Calculated results with some random noise added

| crystal | space group | case | method | remark | result |
|---|---|---|---|---|---|
| AlN | - | pair made of a Zn-for-Al substitution and a Mg-for-Al substitution | approximate DFT-HSE06 | - | trap level Et − Ev (1+/0) 0.22 eV |
| HfO2 | Pca21 | C on O's site next to Zr on Hf's site | approximate DFT-HSE06 | - | trap level Et − Ev (1+/2−) 3.31 eV |
| 4H-SiC | P63mc | pair made of an interstitial F atom and interstitial C | approximate DFT-HSE06 | the host may rearrange around C_i–F_i(+3); the host may rearrange around C_i–F_i(+1) | trap level Et − Ev (3+/1+) 0.36 eV |
| BN | F-43m | pair made of a Mg-for-B substitution and a C-for-N substitution | approximate DFT-HSE06 | - | trap level Et − Ev (0/1−) 1.58 eV |
| HfZrO4 | Pc | pair made of a N-for-O substitution and a N-for-O substitution, chemically ordered alloy | approximate DFT-HSE06 | N_O–N_O(+4) may not be converged | trap level Et − Ev (4+/3+) 1.62 eV |
| β-Si3N4 | - | pair made of a Mg-for-Si substitution and a C-for-N substitution | approximate DFT-HSE06 | C_N–Mg_Si can rearrange into a lower defect | trap level Et − Ev (1−/2−) 2.55 eV |
| alpha-quartz SiO2 | P3221 | Hf on Si's site | approximate DFT-HSE06 | at or just beyond a band edge in HSE06 | trap level Et − Ev (0/1−) 7.36 eV |
| wurtzite GaN | P63mc | S on N's site next to a vacancy of Ga | approximate DFT-HSE06 | S_N–v_Ga can rearrange into a lower defect | trap level Et − Ev (0/1−) 2.16 eV |